compound & space group & system & method & remark & result \\
\hline
SnO$_2$ glass & - & - & ML-DFT-r2SCAN & a learned potential made the glass & static relative permittivity ε$_r$ 14.7 \\
Al$_5$P$_3$S$_3$ & Pmm2 & Al vacancy & ML-DD-RSH-CAM & further charges may be stable & (−1/0) thermodynamic transition level above the valence band edge 1.24 eV \\
Si$_{20}$Te$_{42}$S$_{38}$ glass (at.%) & - & - & ML-r²SCAN+rVV10 & a learned potential made the glass & Young's modulus 15.1 GPa \\
CrMo$_4$As$_4$ & I4/m & (110) slab & ML-RPBE & - & RPBE adsorption energy of C 2.91 eV \\
IrZnCuO$_4$ & Imma & (001) slab & an ML model of the study of adsorption in HSE06 (starting from r²SCAN's structures) & - & HSE06 adsorption energy of OH 0.61 eV \\
BaSb$_3$ & P-42$_1$m & (201) slab, from the bulk band edges & ML-DFT-HSE06 & - & ionization potential (IP) 4.14 eV \\
BaSe$_2$ & C2/c & Ba vacancy, in the growth environment that most promotes this defect & ML-r²SCAN+rVV10 with HSE06 band edges & further charges may be stable & defect formation energy with E$_F$ halfway between the VBM and CBM 1.87 eV \\
HgMg$_2$O$_3$ & P-3m1 & - & ML-r²SCAN+rVV10 & - & formation energy from the elements -2.09 eV per atom \\